Machine-learning estimates, not calculations

Task: estimate the estimated r²SCAN+rVV10 result for hexagonal NbAu₂(112̄0) grown on rock-salt KI(110) (remark: this method failed a lab check: work of separation).
Answer: work of interfacial separation 0.73 J/m²

Q: What does estimated r²SCAN+rVV10 give for Fm-3m YSe(100) on P4/mmm CuAu(101)?
A: The work of interfacial separation is 1.8 J/m².